These calculated values have been blurred a little, so none is exact

compound & space group & case & theory & remark & result \\
\hline
4H-SiC & - & complex of a Cl atom occupying a C lattice site and a vanadium atom occupying a Si lattice site & approximate DFT-HSE06 & - & (+/0) charge transition level above the VBM 2.98 eV \\
zinc-blende GaAs & F-43m & O on As's site next to a vacancy of As & approximate DFT-HSE06 & O_As–v_As(-2) can rearrange into a lower defect; the host may rearrange around O_As–v_As(-2); O_As–v_As can rearrange into a lower defect; the host may rearrange around O_As(-1); v_As can rearrange into a lower defect & E_bind for Fermi energy at the conduction band edge (positive if bound) 0.91 eV \\